Machine-learning estimates, not calculations

| Formula | Functional | Remark | Interfacial work of separation [J m-2] |
|---|---|---|---|
| orthorhombic NiB(110) on a rhombohedral CaSnO₃(101̄4) substrate | ML-r²SCAN+rVV10 | this method failed a lab check: work of separation | 1.4 |
| I41/amd Sn(101) on Fd-3m LaNi2(111) | ML-r²SCAN+rVV10 | - | 2.5 |
| tetragonal BaWO₄(112) on a tetragonal BaO₂(001) substrate | ML-r²SCAN+rVV10 | - | 0.5 |
| orthorhombic SrSnO₃(010) on a tetragonal BaTe₃(001) substrate | ML-r²SCAN+rVV10 | - | 0.4 |
| Fm-3m Li2Te(110) on Im-3 IrSb3(110) | ML-r²SCAN+rVV10 | - | 0.8 |
| cubic Ti₃AlC(110) on a hexagonal Er(0001) substrate | ML-r²SCAN+rVV10 | - | 3.4 |
| cubic Cu(111) on a rhombohedral RbIO₃(112̄0) substrate | ML-r²SCAN+rVV10 | this method failed a lab check: work of separation | 0.8 |
| cubic MgTe₂(100) on a tetragonal Zr₃GeO₈(001) substrate | ML-r²SCAN+rVV10 | - | 0.6 |
| tetragonal In(101) on a tetragonal AgYTe₂(001) substrate | ML-r²SCAN+rVV10 | this method failed a lab check: work of separation | 0.5 |
| monoclinic SrBi₂O₄(100) on a cubic SnTe(100) substrate | ML-r²SCAN+rVV10 | - | 0.3 |
| Pnma CoB(001) on Im-3m V(110) | ML-r²SCAN+rVV10 | - | 5.4 |
| orthorhombic ZrGe(110) on a cubic Na₂S(110) substrate | ML-r²SCAN+rVV10 | this method failed a lab check: work of separation | 0.9 |
| Ibam SiSe2(110) on F-43m GaAs(100) | ML-r²SCAN+rVV10 | - | 0.3 |
| cubic Ag(100) on a tetragonal Ta₃B₂(100) substrate | ML-r²SCAN+rVV10 | - | 2.7 |
| I4/mmm XeF2(101) on Fm-3m Li2Se(110) | ML-r²SCAN+rVV10 | - | 1 |
| Fd-3m Si(100) on Fm-3m CaS(100) | ML-r²SCAN+rVV10 | - | 1.1 |
| rhombohedral PtCoO₂(112̄0) on a cubic ZrN(100) substrate | ML-r²SCAN+rVV10 | - | 2.9 |
| hexagonal Pd₂Si(101̄0) on a cubic BaMoO₃(110) substrate | ML-r²SCAN+rVV10 | - | 1.3 |
| Pm-3m TiIr3(100) on C2/m TaSb2(10-1) | ML-r²SCAN+rVV10 | - | 2.8 |
| cubic CoSi₂(111) on a cubic BN(110) substrate | ML-r²SCAN+rVV10 | this method failed a lab check: work of separation | 1.1 |
| hexagonal CoSn(0001) on a cubic PrN(100) substrate | ML-r²SCAN+rVV10 | this method failed a lab check: work of separation | 2 |
| cubic TiC(100) on a cubic Li₂Se(110) substrate | ML-r²SCAN+rVV10 | this method failed a lab check: work of separation | 0.6 |
| tetragonal Hf₃Si₂(110) on a hexagonal Ru₇B₃(0001) substrate | ML-r²SCAN+rVV10 | - | 5.4 |
| rhombohedral NaHoS₂(0001) on a cubic ThO₂(110) substrate | ML-r²SCAN+rVV10 | - | 0.8 |
| hexagonal NbSe₂(0001) on a SnSe(010) [Cmcm] substrate | ML-r²SCAN+rVV10 | this method failed a lab check: work of separation | 0.5 |
| hexagonal Zr₂InN(0001) on an orthorhombic FeAl₆(111) substrate | ML-r²SCAN+rVV10 | - | 3.6 |
| cubic TaIr₃(111) on a cubic ZrO₂(111) substrate | ML-r²SCAN+rVV10 | this method failed a lab check: work of separation | 1.7 |
| orthorhombic ZrTe₅(010) on a hexagonal BaAg₅(101̄0) substrate | ML-r²SCAN+rVV10 | - | 1.1 |
| rhombohedral Y₂C(0001) on a hexagonal TaSi₂(101̄0) substrate | ML-r²SCAN+rVV10 | - | 3.1 |
| tetragonal MnIr(110) on a cubic YH₂(111) substrate | ML-r²SCAN+rVV10 | - | 2.7 |
| hexagonal WC(101̄0) on a tetragonal CuAlTe₂(110) substrate | ML-r²SCAN+rVV10 | this method failed a lab check: work of separation | 1.4 |
| Fm-3m PbTe(100) on P43212 ZnP2(001) | ML-r²SCAN+rVV10 | - | 0.4 |